## Sc2RuP (Amm2)
ML-r2SCAN meta-GGA results
estimated E_gap: 0.0 eV